Estimates, from a fitted model

For each compound: ML-estimated Debye temperature [K]; ML-estimated volume modulus [GPa]; ML-estimated melting point T_m [K]; ML-estimated thermal conductivity [W/(cm K)]
CrGeSe$_3$, 230 41 1134 0.0278
Sb$_{0.05}$As$_{1.4}$P$_{0.95}$S$_{0.5}$, 220 22 664 0.0257
Mn2GePd3, 260 130 1371 0.187
GdCoSb, 270 90 1629 0.0366
Cd2Ga5, 220 55 424 0.369
Eu$_3$Cr$_2$(SeO$_4$)$_3$, 350 80 1406 0.0300
LuCdRh$_4$, 270 170 1817 0.205
Cr6Ni6C [Fd-3m], 500 230 1490 0.0392
Eu$_2$Rh$_3$I$_5$ [Ibam, orthorhombic], 140 34 1075 0.0099
YC$_6$, 550 140 2105 0.417
VB$_2$Os$_3$, 460 360 2349 0.250
BaBi$_2$, 140 37 1126 0.063
Rb2Be3GeAs4, 300 43 1396 0.0405
ReV$_4$Sn$_3$ [I4/mcm, tetragonal], 340 130 1581 0.0338
Cs$_4$Nb$_3$Se$_{14}$, 140 15 989 0.0071
FePt2Te2, 180 71 1249 0.094
La$_3$Ni$_{20}$As$_6$, 330 140 1486 0.119
YbSn$_{0.3}$Co$_{2.7}$, 270 120 1421 0.134
Mg$_3$Cr$_2$In$_{18}$, 170 52 652 0.185
PdTiTe, 210 90 1470 0.0236
NbRu$_2$P$_2$, 410 230 1939 0.138
La$_5$P$_7$Pd$_9$, 270 110 1645 0.092
Sb2Pd3Si5, 310 110 1075 0.165
Fe0.7Co0.3Sb2S4, 240 38 913 0.0125
Ba2CuTe0.78W0.22O6, 350 110 1725 0.0207
Na$_2$Ti$_2$Ta$_2$O, 270 90 1538 0.059
Sn(WO$_4$)$_2$, 310 71 1530 0.0447
ErCo2B2N, 500 210 1939 0.202
LiCoAs [P4/nmm, tetragonal], 320 61 1204 0.103
ErNi4Ge, 340 160 1647 0.141
Hf$_4$Zn$_2$O [Fd$\bar{3}$m, cubic], 270 150 1899 0.071
BaCu$_2$P$_2$, 310 65 1408 0.147